Rough figures, taken from calculations and perturbed at random

formula	space group	system	theory	migration barrier (in all three dimensions) [eV]
zirconium silicate	I4_1/amd	migration of the N interstitial, zircon-type, q=-3	approximate DFT-HSE06	2.01